Surrogate-model predictions

Task: estimate the ML-predicted HSE06 result for the Li$_{\mathrm{i}}$-Be$_{\mathrm{Si}}$ complex in 3C-SiC.
Answer: binding energy (positive if they attract) (Fermi level at the valence band's top) 0.75 eV